Machine-learning estimates, not calculations

estimated r2SCAN+rVV10 predicts that the Fm-3m Au (111)/Fm-3m NaI (110) interface (remark: this method failed a lab check: work of separation) has a work of separation of 0.56 J m-2.
estimated r2SCAN+rVV10 gives the P6_3/mmc CrSb (10-10)/Pm-3m SrZrO3 (100) interface (remark: this method failed a lab check: work of separation) a work of separation of 0.65 J m-2.